These notes report only estimates from a machine-learned model of what the named methods would give, not calculations or measurements. Some random noise has been added.

We report the estimated r2SCAN work of separation for Bi(0001) on YB6(111) (calcium hexaboride structure) with 7.8 atoms/nm² of B between them (remark: not checked against measurements) as about 0.3 J/m2.
Checked the estimated r2SCAN+rVV10 relaxed separation energy per unit area for the Ir(001)/ReO3(110) (rhenium trioxide structure) junction incorporating S at an areal density of 5.9 nm^-2 (remark: this method has passed no lab check, and failed one on pairs that react) and got about 0.4 J/m².
Using estimated HSE06, we find that the neutral-pair binding energy for the Br-on-As substitution as a nearest neighbour of the Te-on-As substitution in GaAs (F-43m) is 0.0 eV.
If estimated r2SCAN is used for the As_Si substitutional defect at the interface that Si(110) forms with Mg (remark: an idealized interface), the resulting energy of segregation (dopant at the optimal interface site minus dopant in the semiconductor) is about -1.1 eV.
For the bulk-to-interface segregation energy of a substitutional In atom located at the Ge(001)/ZrSi boundary (remark: an idealized interface), estimated r2SCAN yields -1.30 eV.
Estimated r2SCAN predicts the solute segregation energy (energy with the dopant at its preferred interface site less that with it in the semiconductor) for one P atom in place of a host Si atom where NbPt2 meets SiGe(110) (remark: an idealized interface) to be -1.1 eV.
The pair binding strength (energy by which the neutral pair lies below its separate neutral constituents) obtained with estimated HSE06 for the Bi-on-Ge substitution adjacent to one H atom in an interstitial position in quartz-type GeO2 is about 2.3 eV.
If you need the best-site segregation energy (interface minus semiconductor interior) for S substituting for Si sitting between the Mo3Ga film and the Si(001) surface (remark: an idealized interface), estimated r2SCAN gives -2.67 eV.
For F occupying one Si site and Au at an interstitial site side by side in SiGe, ordered as zinc blende (the real alloy is random), the pair stabilization energy (energy saved by combining two neutral defects into a neutral complex) expected from estimated HSE06 is 3.17 eV.
[estimated r2SCAN+rVV10] The interfacial work of separation (both surfaces relaxed, impurity retained by the one that binds it more strongly) for Ga(010) on ZrO2(110) (polar orthorhombic hafnia structure) with S at a coverage of 0.58 ML where the two meet (remark: this method failed a lab check: a work of adhesion's change between two substrates) is about 1.20 J/m².
Estimated relaxed interfacial work of separation for a layer of Au(001) on a substrate of delafossite-type PtCoO2(01-12) with 8.1 O atoms per square nanometre sandwiched between them (remark: not checked against measurements) (estimated r2SCAN): 1.25 J/m2.
Note on the O vacancy and the As-on-O substitution on neighbouring sites in SnO (P4/nmm): pair binding energy (neutral charge states, negative if unbound) with estimated HSE06 is about 1.3 eV.
